Learned estimates of DFT results for possibly hypothetical materials.

La3TaO7(001)/ZrCoBi(110) interface; ML-r²SCAN+rVV10; shortest distance across the interface: 1.97 Å
strontium(10-10)/BaAl2Te4(100) interface; ML-r²SCAN+rVV10; shortest distance across the interface: 3.21 Å